Task: estimate the ML-r²SCAN+rVV10 result for Ac1 Ca1 Cl6 Rb1 (space group P-31c, No. 163).
Answer: K0 16.9 GPa

Q: What does ML-r²SCAN give for Ga3 Ti4 V1 (space group I4/mcm, No. 140)?
A: The K0 is 127 GPa.

Q: What does ML-r²SCAN give for Ga2 Mn1 Sc8 (space group C2/m, No. 12)?
A: The K0 is 65 GPa.

Q: What does ML-r²SCAN give for Ba1 La1 N1 O1 (space group P2_13, No. 198)?
A: The K0 is 72 GPa.

Task: estimate the ML-r²SCAN result for Ge1 O8 Y4 (space group Pnma, No. 62).
Answer: K0 127 GPa

Q: What does ML-r²SCAN give for KTh2Se6 (space group Immm)?
A: The K0 is 46.8 GPa.

Task: estimate the ML-r²SCAN+rVV10 result for Ce6 K4 Rb2 S15 (space group Cmce, No. 64).
Answer: K0 39.6 GPa

Q: What does ML-r²SCAN give for Sr2Ir2Sn (space group Immm)?
A: The K0 is 83 GPa.

Q: What does ML-r²SCAN give for Mo3Au2N2 (space group P63/mmc)?
A: The K0 is 248 GPa.

Task: estimate the ML-r²SCAN+rVV10 result for Ba2 Hg5 Sn3 (space group Ibam, No. 72).
Answer: K0 46.5 GPa

Task: estimate the ML-r²SCAN result for SrTi2PtO6 (space group Amm2).
Answer: K0 144 GPa

Task: estimate the ML-r²SCAN result for Nb7Ni (space group P2/m).
Answer: K0 180 GPa

Q: What does ML-r²SCAN give for ZrFe4Sn8 (space group I4/mmm)?
A: The K0 is 81 GPa.

Q: What does ML-r²SCAN+rVV10 give for Bi2 C14 Cl4 Cu20 O4 U1 (space group P-1, No. 2)?
A: The K0 is 61 GPa.

Q: What does ML-r²SCAN+rVV10 give for LaMg3CuTe2Se3 (space group P21)?
A: The K0 is 49.4 GPa.

Task: estimate the ML-r²SCAN result for Ca1 Hf1 Ti1 (space group P4/nmm, No. 129).
Answer: K0 44.4 GPa

Task: estimate the ML-r²SCAN result for Ga3 Ni3 Ti2 (space group Pmmm, No. 47).
Answer: K0 157 GPa

Q: What does ML-r²SCAN+U give for SrCa5Tc4In2O16 (space group Pm)?
A: The K0 is 162 GPa.

Task: estimate the ML-r²SCAN result for Rh1 Te4 Zr2 (space group P6/mmm, No. 191).
Answer: K0 75 GPa

Q: What does ML-r²SCAN give for Cu8 Ga1 Ge2 Y12 (space group P3m1, No. 156)?
A: The K0 is 71 GPa.

Task: estimate the ML-r²SCAN+U result for K2 Mn3 Mo1 O9 (space group P-1, No. 2).
Answer: K0 73 GPa

Task: estimate the ML-r²SCAN result for LaZn11 (space group P6/mmm).
Answer: K0 90 GPa

Task: estimate the ML-r²SCAN result for S5 Sc5 Se1 (space group C2/m, No. 12).
Answer: K0 86 GPa

Task: estimate the ML-LDA result for Mn24 Mo2 Nb6 Sc9 Ta2 (space group Cmmm, No. 65).
Answer: K0 191 GPa